Y2CoIr (Fm-3m), Co and Ir on each other's sites, charge: 0 by ML-r2SCAN -> formation energy of a close antisite pair 0.05 eV